Estimates from a network trained on simulations for real and hypothetical materials (not calculations)

Q: What does ML-DD-RSH-CAM give for a W-on-Al substitution (W_{Al}) in Al3NbO6 (P-1) (remark: further charges may be stable)?
A: The (+1/0) defect level above the top of the valence band is 1.8 eV.

Q: What does ML-r²SCAN with HSE06 band edges give for a missing O atom (v_{O}) in NiAlON (Pmc2_1) (remark: further charges may be stable)?
A: The (+1/0) defect level above the top of the valence band is 0.7 eV.

Q: What does ML-hybrid DFT (HSE06) give for a Ca self-interstitial (Ca_{i}) in orthorhombic dicalcium germanide (remark: further charges may be stable)?
A: The (+1/0) defect level above the top of the valence band is 0.7 eV.

Q: What does ML-hybrid DFT (HSE06) give for a F-on-O substitution (F_{O}) in barium tungstate (P2_1/c) (remark: further charges may be stable)?
A: The (+1/0) defect level above the top of the valence band is 4.0 eV.

Q: What does ML-hybrid DFT (HSE06) give for a Br-on-O substitution (Br_{O}) in KBaGaTeO6 (P-1) (remark: further charges may be stable)?
A: The (+1/0) defect level above the top of the valence band is 2.6 eV.

Task: estimate the ML-hybrid DFT (HSE06) result for an Ir-on-Cu substitution (Ir_{Cu}) in Cu2Mg11S12 (P-3m1) (remark: further charges may be stable).
Answer: (+1/0) defect level above the top of the valence band 1.2 eV

Q: What does ML-r²SCAN+rVV10 with HSE06 band edges give for a Ge antisite on the Al site (Ge_{Al}) in AlGa3Ge2Se2 (Ccc2) (remark: further charges may be stable)?
A: The (+1/0) defect level above the top of the valence band is 1.2 eV.

Task: estimate the ML-hybrid DFT (HSE06) result for a C-on-O substitution (C_{O}) in α-magnesium sulfate (remark: further charges may be stable).
Answer: (+1/0) defect level above the top of the valence band 3.4 eV

Task: estimate the ML-r²SCAN with HSE06 band edges result for a N self-interstitial (N_{i}) in Sr3WN4 (P-42_1c) (remark: further charges may be stable).
Answer: (+1/0) defect level above the top of the valence band 0.9 eV

Q: What does ML-hybrid DFT (HSE06) give for a La-on-K substitution (La_{K}) in cubic cesium potassium antimonide (remark: further charges may be stable)?
A: The (+1/0) defect level above the top of the valence band is 1.7 eV.

Q: What does ML-r²SCAN+rVV10 with HSE06 band edges give for F on S's site in Sr3CdS4 (Pmn21) (remark: further charges may be stable)?
A: The (+1/0) defect level above the top of the valence band is 2.6 eV.

Task: estimate the ML-r²SCAN with HSE06 band edges result for a Tm-on-Cd substitution (Tm_{Cd}) in Cd2Si3O8 (P4_332) (remark: further charges may be stable; 4f levels left out).
Answer: (+1/0) defect level above the top of the valence band 4.7 eV

Q: What does ML-hybrid DFT (HSE06) give for a Ta-on-Ga substitution (Ta_{Ga}) in gallium nitride (P6_3mc) (remark: further charges may be stable)?
A: The (+1/0) defect level above the top of the valence band is 3.1 eV.

Task: estimate the ML-hybrid DFT (HSE06) result for a P antisite on the Al site (P_{Al}) in Al8SbP7 (F-43m) (remark: further charges may be stable).
Answer: (+1/0) defect level above the top of the valence band 1.2 eV

Q: What does ML-r²SCAN with HSE06 band edges give for H at an interstitial site (H_{i}) in cubic hafnium pyrovanadate (Pa-3) (remark: further charges may be stable)?
A: The (+1/0) defect level above the top of the valence band is 3.2 eV.

Task: estimate the ML-r²SCAN with HSE06 band edges result for Er on S's site in NaErS2 (R-3m) (remark: further charges may be stable; 4f levels left out).
Answer: (+1/0) defect level above the top of the valence band 2.7 eV